Machine-learning estimates, not calculations

PdSb<sub>2</sub>(111) grown on BeO<sub>2</sub>H<sub>2</sub>(101) was studied in ML-predicted r2SCAN+rVV10 (remark: this method failed a lab check: work of separation), where its work of separation equals 0.6 J/m². Within ML-predicted r2SCAN+rVV10, Fm-3m Ag(111) on P21/m TaS3(10-1) is found to have a work of separation of 0.7 J/m². Within ML-predicted r2SCAN+rVV10, TiB<sub>2</sub>(10-11) grown on SrHg(100) is found to have a work of separation of 2 J/m². Li<sub>2</sub>O(111) grown on InVO<sub>4</sub>(010) was studied in ML-predicted r2SCAN+rVV10, where its work of separation equals 0.6 J/m². Within ML-predicted r2SCAN+rVV10, Sr<sub>4</sub>P<sub>2</sub>O(110) grown on NbRuSb(110) is found to have a work of separation of 1.3 J/m². Within ML-predicted r2SCAN+rVV10, TiO<sub>2</sub>(110) (P4<sub>2</sub>/mnm) grown on cubic SrZrO<sub>3</sub>(110) is found to have a work of separation of 1.1 J/m². Within ML-predicted r2SCAN+rVV10, Pt<sub>3</sub>Ge(112) grown on Zr<sub>5</sub>Si<sub>3</sub>(10-10) is found to have a work of separation of 4.8 J/m². Within ML-predicted r2SCAN+rVV10, HfRu(110) grown on Pd<sub>3</sub>Te<sub>2</sub>(021) is found to have a work of separation of 3.2 J/m². Fm-3m ThSe(100) on P4/mbm Mo3B2(201) was studied in ML-predicted r2SCAN+rVV10, where its work of separation equals 2.4 J/m². Within ML-predicted r2SCAN+rVV10, NaTmS<sub>2</sub>(10-14) grown on SrTiN<sub>2</sub>(001) is found to have a work of separation of 1.3 J/m². Within ML-predicted r2SCAN+rVV10, Cu<sub>2</sub>ZnSnS<sub>4</sub>(001) grown on BaO(100) is found to have a work of separation of 1.2 J/m². Within ML-predicted r2SCAN+rVV10, TiGe<sub>2</sub>(010) grown on PbS(100) (remark: this method failed a lab check: work of separation) is found to have a work of separation of 0.7 J/m². Within ML-predicted r2SCAN+rVV10, Zr<sub>3</sub>Al<sub>3</sub>C<sub>5</sub>(0001) grown on TiTe<sub>2</sub>(0001) is found to have a work of separation of 1.4 J/m². Mo(111) grown on RbPrSe<sub>2</sub>(0001) was studied in ML-predicted r2SCAN+rVV10 (remark: this method failed a lab check: work of separation), where its work of separation equals 0.5 J/m². Pm-3n Nb3Ge(100) on I4/mmm Pt2Si(101) was studied in ML-predicted r2SCAN+rVV10, where its work of separation equals 3.9 J/m². Within ML-predicted r2SCAN+rVV10, Cr<sub>5</sub>B<sub>3</sub>(112) grown on AlTi<sub>4</sub>N<sub>3</sub>(0001) is found to have a work of separation of 5.4 J/m².